Machine-learning estimates, not calculations

bixbyite In2O3 in Ia-3, interstitial Fe next to interstitial Li; ML-estimated DFT-HSE06; complex binding energy for (Fe_i-Li_i)³⁺ from Fe_i²⁺ + Li_i⁺ (isolated defects minus complex) -0.5 eV
C in Fd-3m, substitutional Mg atom paired with a substitutional Mn atom; ML-predicted DFT-HSE06; complex binding energy for (Mg_C-Mn_C)²⁺ from Mg_C⁺ + Mn_C⁺ (isolated defects minus complex) 4.7 eV
cubic BAs in F-43m, Ni interstitial paired with the O interstitial; ML-DFT-HSE06; complex binding energy for p-type limit, EF = Ev (isolated defects minus complex) 0.34 eV
zinc-blende GaAs in F-43m, As on Ga's site next to interstitial vanadium (V, which isn't a vacancy); estimated DFT-HSE06; complex binding energy for (As_Ga-vanadium_i)⁰ from As_Ga⁰ + vanadium_i⁰ (isolated defects minus complex) 1 eV
zinc-blende GaSb in F-43m, Ba on Ga's site next to W on Ga's site; ML-predicted DFT-HSE06; complex binding energy for neutral pair from neutral constituents (isolated defects minus complex) 0.82 eV
rutile TiO2, Ca substituting for Ti paired with the Li interstitial; ML-estimated DFT-HSE06; complex binding energy for (Ca_Ti-Li_i)⁻ from Ca_Ti²⁻ + Li_i⁺ (isolated defects minus complex) 0.11 eV
2H-WSe2, vacant Se site paired with the K interstitial; estimated DFT-HSE06; complex binding energy for (Va_Se-K_i)⁰ from Va_Se⁻ + K_i⁺ (isolated defects minus complex) 0.85 eV
alpha-Al2O3 in R-3c, Ga on Al's site next to Mo on Al's site; ML-predicted DFT-HSE06; complex binding energy for (Ga_Al-Mo_Al)²⁺ from Ga_Al⁰ + Mo_Al²⁺ (isolated defects minus complex) 0 eV
cubic CaF2, Al substituting for Ca paired with the Be interstitial; ML-DFT-HSE06; complex binding energy for (Al_Ca-Be_i)⁺ from Al_Ca⁺ + Be_i⁰ (isolated defects minus complex) 1.44 eV
Si, substitutional Pd atom paired with a substitutional Sc atom; estimated DFT-HSE06; complex binding energy for p-type limit, EF = Ev (isolated defects minus complex) 1.4 eV
monoclinic HfO2 in P2_1/c, Si substituting for O paired with the Cr interstitial; surrogate DFT-HSE06; complex binding energy for (Si_O-Cr_i)⁸⁺ from Si_O⁶⁺ + Cr_i²⁺ (isolated defects minus complex) -1.61 eV
wurtzite AlN in P63mc, S on N's site next to interstitial Li; estimated DFT-HSE06; complex binding energy for (S_N-Li_i)⁺ from S_N⁰ + Li_i⁺ (isolated defects minus complex) 0.26 eV
Ge, substitutional F atom paired with a vacancy; ML-estimated DFT-HSE06; complex binding energy for (F_Ge-Va_Ge)⁺ from F_Ge²⁺ + Va_Ge⁻ (isolated defects minus complex) 3.04 eV
α-quartz SiO2 in P3_221, Sr substituting for Si paired with the N interstitial; ML-predicted DFT-HSE06; complex binding energy for neutral pair from neutral constituents (isolated defects minus complex) 3.71 eV
cassiterite (SnO2), Ag substituting for Sn paired with Zn substituting for Sn; ML-estimated DFT-HSE06; complex binding energy for (Ag_Sn-Zn_Sn)³⁻ from Ag_Sn⁻ + Zn_Sn²⁻ (isolated defects minus complex) -0.04 eV
argutite (GeO2), F substituting for O paired with S substituting for O; ML-DFT-HSE06; complex binding energy for (F_O-S_O)⁺ from F_O⁺ + S_O⁰ (isolated defects minus complex) 0.26 eV
h-BN in P63/mmc, Se on N's site next to Se on N's site; ML-DFT-HSE06; complex binding energy for neutral pair from neutral constituents (isolated defects minus complex) 1.02 eV
alpha-SnO in P4/nmm, Cd substituting for Sn paired with P substituting for Sn; ML-DFT-HSE06; complex binding energy for (Cd_Sn-P_Sn)⁺ from Cd_Sn⁰ + P_Sn⁺ (isolated defects minus complex) 0.37 eV
GaN, Sc substituting for Ga paired with Y substituting for Ga; ML-DFT-HSE06; complex binding energy for (Sc_Ga-Y_Ga)⁰ from Sc_Ga⁰ + Y_Ga⁰ (isolated defects minus complex) 0 eV
rhombohedral LaAlO3, Ba substituting for La paired with a vacant O site; ML-predicted DFT-HSE06; complex binding energy for p-type limit, EF = Ev (isolated defects minus complex) 0 eV
C-type Sc2O3, W substituting for Sc paired with W substituting for Sc; ML-estimated DFT-HSE06; complex binding energy for neutral pair from neutral constituents (isolated defects minus complex) 1.04 eV
beta-Ga2O3 in C2/m, interstitial Be next to interstitial Cl; surrogate DFT-HSE06; complex binding energy for (Be_i-Cl_i)³⁺ from Be_i²⁺ + Cl_i⁺ (isolated defects minus complex) -0.37 eV
HfZrO4 in Pc, Na on Zr's site next to P on O's site, an ordered alloy; surrogate DFT-HSE06; complex binding energy for (Na_Zr-P_O)⁰ from Na_Zr³⁻ + P_O³⁺ (isolated defects minus complex) 2.62 eV
monoclinic ZrO2 in P2_1/c, Ca substituting for Zr paired with an O-on-Zr antisite; surrogate DFT-HSE06; complex binding energy for (Ca_Zr-O_Zr)⁶⁻ from Ca_Zr²⁻ + O_Zr⁴⁻ (isolated defects minus complex) -0.72 eV
zinc-blende SiGe in F-43m, B on Si's site next to interstitial Fe, an ordered alloy; ML-predicted DFT-HSE06; complex binding energy for n-type limit, EF = Ec (isolated defects minus complex) 0.09 eV
zinc-blende CdTe in F-43m, As on Te's site next to K on Cd's site; estimated DFT-HSE06; complex binding energy for (As_Te-K_Cd)⁻ from As_Te⁰ + K_Cd⁻ (isolated defects minus complex) 0.41 eV
sinoite (Si2N2O), I substituting for N paired with Sn substituting for Si; ML-DFT-HSE06; complex binding energy for (I_N-Sn_Si)⁰ from I_N⁰ + Sn_Si⁰ (isolated defects minus complex) 1.41 eV
tungstenite (WS2) in P6_3/mmc, Re substituting for W paired with the Ni interstitial; surrogate DFT-HSE06; complex binding energy for p-type limit, EF = Ev (isolated defects minus complex) -0.74 eV
MgO in Fm-3m, Ga on Mg's site next to interstitial Cu; ML-estimated DFT-HSE06; complex binding energy for EF = Ev + Eg/2 (isolated defects minus complex) -0.24 eV
beta-Si3N4, Nb substituting for Si paired with the K interstitial; estimated DFT-HSE06; complex binding energy for neutral pair from neutral constituents (isolated defects minus complex) 2.55 eV
hexagonal La2O3 in P-3m1, vacant La site paired with the Be interstitial; ML-estimated DFT-HSE06; complex binding energy for neutral pair from neutral constituents (isolated defects minus complex) 6.88 eV
4H-SiC in P63mc, O on C's site next to interstitial Co; estimated DFT-HSE06; complex binding energy for (O_C-Co_i)³⁺ from O_C²⁺ + Co_i⁺ (isolated defects minus complex) -1.08 eV